Estimates from a network trained on simulations for known or invented materials:

Q: What does ML-optB86b-vdW give for PbCl2-type EuF2?
A: The predicted band gap is 0.42 eV.